Surrogate-model predictions

α-quartz GeO₂ (P3₁21, No. 152), Cu-S pair (Cuᵢ–S_O) by ML-predicted DFT-HSE06 -> E_bind for S_O⁰ + Cuᵢ¹⁻ ⇌ (S_O-Cuᵢ)¹⁻ (isolated defects minus complex) 0.62 eV
cuprite (Cu₂O), Be-Al pair (Beᵢ–Al_Cu) by ML-estimated DFT-HSE06 -> E_bind for EF at the CBM (isolated defects minus complex) -1.46 eV
alpha-quartz SiO₂ (P3₂21, No. 154), Zr-Cd pair (Zr_Si–Cd_Si) by surrogate DFT-HSE06 -> E_bind for Cd_Si¹⁺ + Zr_Si⁰ ⇌ (Cd_Si-Zr_Si)¹⁺ (isolated defects minus complex) 0.51 eV
rhombohedral LaAlO3 (R-3c), Ca on La's site next to interstitial Co by ML-estimated DFT-HSE06 -> E_bind for neutral defects (isolated defects minus complex) 4.58 eV
polar orthorhombic HfO₂ (Pca2₁, No. 29), Nb-La pair (Nb_Hf–La_Hf) by estimated DFT-HSE06 -> E_bind for neutral defects (isolated defects minus complex) 3.43 eV
cubic In₂O₃, H-Mo pair (Hᵢ–Mo_In) by estimated DFT-HSE06 -> E_bind for Mo_In¹⁺ + Hᵢ¹⁺ + e⁻ ⇌ (Mo_In-Hᵢ)¹⁺ (isolated defects minus complex) -0.28 eV
zinc-blende GaP (F-43m), K on Ga's site next to interstitial H by ML-predicted DFT-HSE06 -> E_bind for K_Ga²⁻ + Hᵢ¹⁺ ⇌ (K_Ga-Hᵢ)¹⁻ (isolated defects minus complex) 1.65 eV
Si-I, F-Cr pair (Fᵢ–Crᵢ) by estimated DFT-HSE06 -> E_bind for Crᵢ¹⁺ + Fᵢ¹⁺ ⇌ (Crᵢ-Fᵢ)²⁺ (isolated defects minus complex) -0.07 eV
wurtzite GaN, Si-Mo pair (Si_N–Mo_Ga) by ML-DFT-HSE06 -> E_bind for Mo_Ga²⁺ + Si_N⁰ ⇌ (Mo_Ga-Si_N)²⁺ (isolated defects minus complex) 1.92 eV
2H-MoS₂, Ni-vacancy pair (Niᵢ–Va_S) by ML-predicted DFT-HSE06 -> E_bind for EF at the CBM (isolated defects minus complex) 1.33 eV
cubic Y₂O₃ (Ia-3, No. 206), O-Cu pair (Oᵢ–Cu_Y) by estimated DFT-HSE06 -> E_bind for Cu_Y⁰ + Oᵢ¹⁺ ⇌ (Cu_Y-Oᵢ)¹⁺ (isolated defects minus complex) 1.35 eV
B4 ZnO, N-vacancy pair (Nᵢ–Va_Zn) by estimated DFT-HSE06 -> E_bind for Va_Zn⁰ + Nᵢ²⁺ ⇌ (Va_Zn-Nᵢ)²⁺ (isolated defects minus complex) 3.58 eV
monoclinic ZrO₂, Sc-Na pair (Sc_Zr–Na_Zr) by ML-estimated DFT-HSE06 -> E_bind for neutral defects (isolated defects minus complex) 0.82 eV
zincblende GaAs (F-43m, No. 216), H-Al pair (Hᵢ–Al_Ga) by ML-estimated DFT-HSE06 -> E_bind for Al_Ga⁰ + Hᵢ¹⁻ ⇌ (Al_Ga-Hᵢ)¹⁻ (isolated defects minus complex) 0.24 eV
tungstenite (WS₂) (P6₃/mmc, No. 194), Ti-Si pair (Ti_W–Si_W) by estimated DFT-HSE06 -> E_bind for Si_W⁰ + Ti_W¹⁻ ⇌ (Si_W-Ti_W)¹⁻ (isolated defects minus complex) 0.23 eV
β-Ga₂O₃, Li-F pair (Liᵢ–Fᵢ) by ML-predicted DFT-HSE06 -> E_bind for Fᵢ¹⁺ + Liᵢ¹⁺ ⇌ (Fᵢ-Liᵢ)²⁺ (isolated defects minus complex) 0 eV
cubic C (Fd-3m, No. 227), B-Ag pair (B_C–Ag_C) by ML-predicted DFT-HSE06 -> E_bind for Ag_C¹⁺ + B_C¹⁻ + h⁺ ⇌ (Ag_C-B_C)¹⁺ (isolated defects minus complex) 3.3 eV
hafnon (HfSiO₄), O-Be pair (Oᵢ–Be_Hf) by ML-DFT-HSE06 -> E_bind for EF at midgap (isolated defects minus complex) -0.06 eV
w-AlN, Zr-Zn pair (Zr_Al–Zn_Al) by ML-predicted DFT-HSE06 -> E_bind for EF at midgap (isolated defects minus complex) 0.67 eV
rutile SnO2 (P42/mnm), Lu on Sn's site next to interstitial Na by ML-estimated DFT-HSE06 -> E_bind for Lu_Sn¹⁻ + Naᵢ¹⁺ ⇌ (Lu_Sn-Naᵢ)⁰ (isolated defects minus complex) 0.58 eV
zincblende ZnS (F-43m, No. 216), Li-Mn pair (Liᵢ–Mn_Zn) by ML-estimated DFT-HSE06 -> E_bind for Mn_Zn¹⁺ + Liᵢ¹⁺ ⇌ (Mn_Zn-Liᵢ)²⁺ (isolated defects minus complex) -0.32 eV
antiferrodistortive SrTiO₃, Co-Li pair (Coᵢ–Li_Sr) by estimated DFT-HSE06 -> E_bind for Li_Sr⁰ + Coᵢ³⁺ ⇌ (Li_Sr-Coᵢ)³⁺ (isolated defects minus complex) 0.98 eV
zincblende InP, pair made of vanadium in an interstitial position and an Y dopant on an In site by ML-estimated DFT-HSE06 -> E_bind for neutral defects (isolated defects minus complex) 0.21 eV
monoclinic InGaZnO₄ (P2/m, No. 10), W-W pair (W_In–W_In), alloy with ordered site occupancy by ML-predicted DFT-HSE06 -> E_bind for W_In²⁺ + W_In²⁺ ⇌ (W_In-W_In)⁴⁺ (isolated defects minus complex) -0.74 eV
beta-SiC, Ti-Be pair (Ti_Si–Be_Si) by ML-DFT-HSE06 -> E_bind for EF at midgap (isolated defects minus complex) 0.1 eV
beta-Si₃N₄, C-Sn pair (Cᵢ–Sn_Si) by ML-predicted DFT-HSE06 -> E_bind for Sn_Si⁰ + Cᵢ¹⁻ ⇌ (Sn_Si-Cᵢ)¹⁻ (isolated defects minus complex) 0.63 eV
CuAu-I ordered InGaAs₂ (P-4m2, No. 115), Hf-Be pair (Hf_In–Be_Ga), alloy with ordered site occupancy by ML-estimated DFT-HSE06 -> E_bind for EF at midgap (isolated defects minus complex) 0.26 eV
zincblende SiGe, N-B pair (N_Si–B_Si), alloy with ordered site occupancy by surrogate DFT-HSE06 -> E_bind for EF at the CBM (isolated defects minus complex) -0.23 eV
zircon-type ZrSiO₄, Y-Cl pair (Y_Si–Cl_O) by estimated DFT-HSE06 -> E_bind for Cl_O¹⁺ + Y_Si⁰ ⇌ (Cl_O-Y_Si)¹⁺ (isolated defects minus complex) 0.97 eV
C-type Sc₂O₃, Fe-Cu pair (Feᵢ–Cuᵢ) by ML-predicted DFT-HSE06 -> E_bind for Cuᵢ¹⁺ + Feᵢ²⁺ ⇌ (Cuᵢ-Feᵢ)³⁺ (isolated defects minus complex) -0.1 eV
MgO (Fm-3m), C on Mg's site next to Na on Mg's site by surrogate DFT-HSE06 -> E_bind for EF at midgap (isolated defects minus complex) 1.29 eV
2H-WSe₂ (P6₃/mmc, No. 194), vacancy-Na pair (Va_Se–Na_W) by ML-estimated DFT-HSE06 -> E_bind for neutral defects (isolated defects minus complex) 1.66 eV